# ML estimates

Q: What does ML-r²SCAN+rVV10 give for tetragonal magnesium fluoride (101) with a tetragonal La2Pd2O5(110) overlayer (remark: this method failed a lab check)?
A: The work of separation W_sep is 0.88 J/m2.

Q: What does ML-r²SCAN+rVV10 give for cubic barium oxide (100) with an orthorhombic dicalcium silicate (100) overlayer, lattice match 2 (remark: this method failed a lab check)?
A: The work of separation W_sep is 1.02 J/m2.